Formula, Symmetry, Theory, Result
SrIn2Sn3(100) slab, "C2/c, #15", ML-r²SCAN, surface energy σ 0.41 J/m²
Be6TiGe2O12, P-1, "ML-r2SCAN, quasi-harmonic to first order", direction-averaged linear expansion coefficient αL(300 K) computed with the r2SCAN functional 2.9 ppm/°C
La4Ti6Zn5In3Sn2(001) slab, "P21, #4", ML-r²SCAN, energy of adsorption of OH (r²SCAN meta-GGA) -2.20 eV
La3Th3Pt4Au4, "Pm, #6", ML-r²SCAN, formation energy from the elements -1.09 eV/atom